Machine-learning estimates, not calculations

[estimated r²SCAN+rVV10] P6422 TaSi2(0001) on I-42m Cu2CdGeSe4(001) (remark: this method failed a lab check: work of separation): ideal work of separation (W_sep) = 1.5 J/m²
[estimated r²SCAN+rVV10] film of TmIn3(110) on B6As(10-11) (remark: this method failed a lab check: work of separation): ideal work of separation (W_sep) = 2.66 J/m²
[estimated r²SCAN+rVV10] film of CaAg(010) on TiAl3(112): ideal work of separation (W_sep) = 1.55 J/m²
[estimated r²SCAN+rVV10] film of LaRhO3(001) on CuInS2(110): ideal work of separation (W_sep) = 1.64 J/m²
[estimated r²SCAN+rVV10] Hf(0001) on Na2O(110) (antifluorite structure) (remark: this method failed a lab check: a work of adhesion's change between two substrates): separation work = 1.98 J/m²
[estimated r²SCAN+rVV10] film of Sr(0001) on PtGe(001): ideal work of separation (W_sep) = 2.11 J/m²
[estimated r²SCAN+rVV10] Ce(001) on SiC(110) (zinc blende structure) (remark: this method failed its lab check): separation work = 3.2 J/m²
[estimated r²SCAN+rVV10] film of CuSe2(010) on Sc2O2S(0001) (remark: this method failed a lab check: work of separation): ideal work of separation (W_sep) = 0.27 J/m²